Crystal; Space group; Case; Method; Remark; Result
LaPaO4; Fd-3m; -; ML-r2SCAN meta-GGA; -; E_form -3.92 eV per atom
P63/mmc La(0001) on P63/mmc MnTe(0001); -; -; ML-r2SCAN+rVV10 with HSE06 band edges; this method failed a lab check; electron injection barrier 0.55 eV
Ta2Zr3C5; No. 12; paired Zr-on-C and C-on-Zr antisites, charge: 0; ML-r2SCAN meta-GGA; -; close anti-site pair energy 10.87 eV
PtCs2I4; No. 139; -; ML-r2SCAN+rVV10; -; predicted Eg 1.63 eV
Pt3Si on SiGe(001); -; -; ML-r2SCAN with HSE06 band edges; this method failed a lab check; electron injection barrier 0.82 eV
Nb2GeTe4 (2L); -; -; ML-r2SCAN+rVV10; this method failed a lab check; work of adhesion 0.328 J/m²
NiCu21Mn2Rb14O36; No. 146; -; ML-r2SCAN+U; without LO-TO splitting; maximum zone-center phonon frequency (no LO-TO splitting) 701 1/cm
Pt2Au3; R-3m; (10-11) surface; ML-r2SCAN meta-GGA; -; WF 5.32 eV
lanthanum tristannide/InGaAs2(110) stack; -; -; ML-r2SCAN meta-GGA; -; specific interface energy γi 0.14 J/m²
W2AlCsO8; No. 63; interstitial oxygen (O_i); ML-r2SCAN with HSE06 band edges; further charges may be stable; (+1/0) donor level above the valence band 1.45 eV
KSiTe2; No. 14; -; ML-r2SCAN meta-GGA; -; r2SCAN high-frequency relative permittivity 5.67
C4H8O2S2; No. 14; -; ML-r2SCAN+rVV10; -; electron effective mass m* 2.71 m₀
Ga2BiS4; No. 126; nitrogen replacing sulfur (N_S), growth conditions most conducive to defect formation; ML-r2SCAN with HSE06 band edges; further charges may be stable; defect formation energy E^f for a mid-gap Fermi level 1.97 eV
CuPtLaGe2; No. 129; -; ML-r2SCAN meta-GGA; -; predicted Eg 0.00 eV
Pt6Si5(001) (P21/m)/magnesium oxide (100) (Fm-3m) interface; -; -; ML-r2SCAN+rVV10 with HSE06 band edges; this method failed a lab check; electron injection barrier 3.03 eV
Ta2Lu2CaSr2O11; No. 2; -; ML-r2SCAN meta-GGA; -; static dielectric constant κ 27.8
MgHf6Al; P4/mmm; -; ML-r2SCAN meta-GGA; -; predicted Eg 0.00 eV
WSr2O5; No. 107; -; ML-r2SCAN meta-GGA; -; static dielectric constant κ 11.4
Ta4Hg3O12; No. 146; -; ML-r2SCAN meta-GGA; -; B0 149 GPa
aluminum(111) bonded to scheelite-type calcium molybdate (001); -; -; ML-r2SCAN+rVV10; this method failed a lab check; interfacial work of separation 0.78 J/m²
CuBiPbO2S; No. 129; (100) surface plane; ML-r2SCAN meta-GGA; -; VBM depth below vacuum 4.09 eV
TaUSrO6; No. 2; -; ML-r2SCAN+U; -; electron effective mass m* 7.0 m₀
NaTaNbCoSbMo2; No. 129; (101) surface plane; ML-DFT (PBEsol); -; WF 3.70 eV
silver(111) bonded to spinel-type magnesium gallate (001); -; -; ML-r2SCAN+rVV10; this method failed a lab check; interfacial work of separation 0.71 J/m²
Ag2Pa9RbO24; No. 2; -; ML-r2SCAN meta-GGA; -; r2SCAN high-frequency relative permittivity 4.72
BiPbTl3; No. 12; (130) surface plane; ML-r2SCAN meta-GGA; -; ΔE_H* (r2SCAN) 0.47 eV
Cs3CrCl6; P21/c; -; ML-r2SCAN+rVV10; -; electron effective mass m* 9.9 m₀
ZnSbGaO4; No. 15; -; ML-HSE06 hybrid DFT; -; high-frequency dielectric constant ε∞ 4.22
NbGe2 on CdS(0001); -; -; ML-r2SCAN with HSE06 band edges; this method failed a lab check; electron injection barrier 0.02 eV
(Ga,Mo)Ox-inserted amorphous SiO2/HfO2 (inserted cations: 50% Ga, 50% Mo); -; -; ML-r2SCAN meta-GGA; "a learned potential made the glass; this method failed a lab check; the HfO2 is largely crystalline"; Vt shift -0.018 V
cobalt containing dissolved nitrogen at 800 kelvin; -; -; ML-r2SCAN meta-GGA; -; grain boundary segregation free energy -0.59 eV
HfMgY2Te6; No. 162; -; ML-r2SCAN+rVV10; -; hole effective mass 0.40 m₀